## La<sub>0.5</sub>Y<sub>0.5</sub>Al<sub>0.5</sub>In<sub>0.5</sub>O<sub>3</sub>–AgNbO<sub>3</sub> heterointerface, (001) orientation, at the in-plane lattice constant of SrTiO<sub>3</sub>
an ML model of a dielectric-dependent hybrid+SOC results
remark: this method failed a lab check
conduction band offset E<sub>c</sub>(AgNbO<sub>3</sub>) − E<sub>c</sub>(La<sub>0.5</sub>Y<sub>0.5</sub>Al<sub>0.5</sub>In<sub>0.5</sub>O<sub>3</sub>): -3.18 eV

## β-Ga<sub>2</sub>O<sub>3</sub>–β-AlGa<sub>0.75</sub>In<sub>0.25</sub>O<sub>3</sub> heterointerface, (010) orientation, at the in-plane lattice constant of β-In<sub>0.25</sub>Ga<sub>1.75</sub>O<sub>3</sub>
an ML model of a dielectric-dependent hybrid+SOC results
remark: this method failed a lab check
conduction band offset E<sub>c</sub>(β-AlIn<sub>0.25</sub>Ga<sub>0.75</sub>O<sub>3</sub>) − E<sub>c</sub>(β-Ga<sub>2</sub>O<sub>3</sub>): 0.62 eV

## KNbO<sub>3</sub>–PbSnO<sub>3</sub> heterointerface, (001) orientation, at the in-plane lattice constant of K<sub>0.5</sub>Ag<sub>0.5</sub>NbO<sub>3</sub>
an ML model of a dielectric-dependent hybrid+SOC results
remark: this method failed a lab check
conduction band offset E<sub>c</sub>(PbSnO<sub>3</sub>) − E<sub>c</sub>(KNbO<sub>3</sub>): 0.70 eV

## β-Ga<sub>1.5</sub>In<sub>0.5</sub>O<sub>3</sub>–β-Ga<sub>1.25</sub>Al<sub>0.75</sub>O<sub>3</sub> heterointerface, (001) orientation, at the in-plane lattice constant of β-Al<sub>0.75</sub>Ga<sub>1.25</sub>O<sub>3</sub>
an ML model of a dielectric-dependent hybrid+SOC results
remark: this method failed a lab check
conduction band offset E<sub>c</sub>(β-Al<sub>0.75</sub>Ga<sub>1.25</sub>O<sub>3</sub>) − E<sub>c</sub>(β-In<sub>0.5</sub>Ga<sub>1.5</sub>O<sub>3</sub>): 1.10 eV

## BaZrO<sub>3</sub>–SrSn<sub>0.25</sub>Zr<sub>0.75</sub>O<sub>3</sub> heterointerface, (001) orientation, at the in-plane lattice constant of SrZr<sub>0.75</sub>Sn<sub>0.25</sub>O<sub>3</sub>
an ML model of a dielectric-dependent hybrid+SOC results
remark: this method failed a lab check
conduction band offset E<sub>c</sub>(SrZr<sub>0.75</sub>Sn<sub>0.25</sub>O<sub>3</sub>) − E<sub>c</sub>(BaZrO<sub>3</sub>): 0.84 eV

## β-Al<sub>1.5</sub>In<sub>0.25</sub>Ga<sub>0.25</sub>O<sub>3</sub>–β-Al<sub>0.75</sub>In<sub>0.5</sub>Ga<sub>0.75</sub>O<sub>3</sub> heterointerface, (010) orientation, at the in-plane lattice constant of β-Al<sub>0.75</sub>Ga<sub>1.25</sub>O<sub>3</sub>
an ML model of a dielectric-dependent hybrid+SOC results
remark: this method failed a lab check
conduction band offset E<sub>c</sub>(β-Al<sub>0.75</sub>In<sub>0.5</sub>Ga<sub>0.75</sub>O<sub>3</sub>) − E<sub>c</sub>(β-Al<sub>1.5</sub>In<sub>0.25</sub>Ga<sub>0.25</sub>O<sub>3</sub>): -1.10 eV

## Ba<sub>0.5</sub>Pb<sub>0.5</sub>Sn<sub>0.75</sub>Ti<sub>0.25</sub>O<sub>3</sub>–AgTaO<sub>3</sub> heterointerface, (001) orientation, at the in-plane lattice constant of SrTiO<sub>3</sub>
an ML model of a dielectric-dependent hybrid+SOC results
remark: this method failed a lab check
conduction band offset E<sub>c</sub>(AgTaO<sub>3</sub>) − E<sub>c</sub>(Ba<sub>0.5</sub>Pb<sub>0.5</sub>Sn<sub>0.75</sub>Ti<sub>0.25</sub>O<sub>3</sub>): -0.51 eV

## NaSb<sub>0.5</sub>Ta<sub>0.5</sub>O<sub>3</sub>–BiSc<sub>0.75</sub>Ga<sub>0.25</sub>O<sub>3</sub> heterointerface, (001) orientation, at the in-plane lattice constant of K<sub>0.5</sub>Ag<sub>0.5</sub>TaO<sub>3</sub>
an ML model of a dielectric-dependent hybrid+SOC results
remark: this method failed a lab check
conduction band offset E<sub>c</sub>(BiGa<sub>0.25</sub>Sc<sub>0.75</sub>O<sub>3</sub>) − E<sub>c</sub>(NaTa<sub>0.5</sub>Sb<sub>0.5</sub>O<sub>3</sub>): -0.12 eV

## β-Ga<sub>2</sub>O<sub>3</sub>–β-In<sub>0.5</sub>Al<sub>1.5</sub>O<sub>3</sub> heterointerface, (−201) orientation, at the in-plane lattice constant of β-Al<sub>0.75</sub>Ga<sub>1.25</sub>O<sub>3</sub>
an ML model of a dielectric-dependent hybrid+SOC results
remark: this method failed a lab check
conduction band offset E<sub>c</sub>(β-Al<sub>1.5</sub>In<sub>0.5</sub>O<sub>3</sub>) − E<sub>c</sub>(β-Ga<sub>2</sub>O<sub>3</sub>): 0.94 eV

## Sr0.5Pb0.5Zr0.75Hf0.25O3/AgNbO3 on NdLuO3(001)
an ML model of a dielectric-dependent hybrid+SOC results
remark: this method failed a lab check
conduction band offset E<sub>c</sub>(AgNbO<sub>3</sub>) − E<sub>c</sub>(Sr<sub>0.5</sub>Pb<sub>0.5</sub>Zr<sub>0.75</sub>Hf<sub>0.25</sub>O<sub>3</sub>): -2.09 eV

## Sr<sub>0.5</sub>Pb<sub>0.5</sub>Hf<sub>0.25</sub>Ti<sub>0.75</sub>O<sub>3</sub>–CaHfO<sub>3</sub> heterointerface, (001) orientation, at the in-plane lattice constant of SrTiO<sub>3</sub>
an ML model of a dielectric-dependent hybrid+SOC results
remark: this method failed a lab check
conduction band offset E<sub>c</sub>(CaHfO<sub>3</sub>) − E<sub>c</sub>(Sr<sub>0.5</sub>Pb<sub>0.5</sub>Hf<sub>0.25</sub>Ti<sub>0.75</sub>O<sub>3</sub>): 2.73 eV

## CaHfO<sub>3</sub>–BiSc<sub>0.75</sub>Al<sub>0.25</sub>O<sub>3</sub> heterointerface, (001) orientation, at the in-plane lattice constant of KTa<sub>0.5</sub>Sb<sub>0.5</sub>O<sub>3</sub>
an ML model of a dielectric-dependent hybrid+SOC results
remark: this method failed a lab check
conduction band offset E<sub>c</sub>(BiAl<sub>0.25</sub>Sc<sub>0.75</sub>O<sub>3</sub>) − E<sub>c</sub>(CaHfO<sub>3</sub>): -2.00 eV

## β-Al0.5In0.5GaO3/β-Al0.75In0.25GaO3 on β-Al0.5In0.25Ga1.25O3(001)
an ML model of a dielectric-dependent hybrid+SOC results
remark: this method failed a lab check
conduction band offset E<sub>c</sub>(β-Al<sub>0.75</sub>In<sub>0.25</sub>GaO<sub>3</sub>) − E<sub>c</sub>(β-Al<sub>0.5</sub>In<sub>0.5</sub>GaO<sub>3</sub>): 0.45 eV

## Ca<sub>0.5</sub>Sr<sub>0.5</sub>ZrO<sub>3</sub>–NaSbO<sub>3</sub> heterointerface, (001) orientation, at the in-plane lattice constant of GdScO<sub>3</sub>
an ML model of a dielectric-dependent hybrid+SOC results
remark: this method failed a lab check
conduction band offset E<sub>c</sub>(NaSbO<sub>3</sub>) − E<sub>c</sub>(Sr<sub>0.5</sub>Ca<sub>0.5</sub>ZrO<sub>3</sub>): -3.25 eV

## NaSbO<sub>3</sub>–KNb<sub>0.5</sub>Ta<sub>0.5</sub>O<sub>3</sub> heterointerface, (001) orientation, at the in-plane lattice constant of LSAT
an ML model of a dielectric-dependent hybrid+SOC results
remark: this method failed a lab check
conduction band offset E<sub>c</sub>(KTa<sub>0.5</sub>Nb<sub>0.5</sub>O<sub>3</sub>) − E<sub>c</sub>(NaSbO<sub>3</sub>): 0.49 eV

## SrGeO<sub>3</sub>–KNbO<sub>3</sub> heterointerface, (001) orientation, at the in-plane lattice constant of NaTa<sub>0.25</sub>Nb<sub>0.75</sub>O<sub>3</sub>
an ML model of a dielectric-dependent hybrid+SOC results
remark: this method failed a lab check
conduction band offset E<sub>c</sub>(KNbO<sub>3</sub>) − E<sub>c</sub>(SrGeO<sub>3</sub>): 0.48 eV